Properties predicted by machine learning for materials that may not exist (not calculations):

With ML-r2SCAN meta-GGA, we obtain for CoAgZn6 in Pmm2 an elastic stiffness C44 of 44.4 GPa.